compound	space group	theory	−ε1/ε2 at 633 nm
orthorhombic CdFLiTa₈V	Pmma, no. 51	ML-r²SCAN	0.10